Y2Ni3Ru (space group R-3m) / ML-r²SCAN / Im ε_inter at ħω = 3 eV 15.1
La5Pt4Ga (space group P4/mmm) / ML-r²SCAN / Im ε_inter at ħω = 3 eV 8.6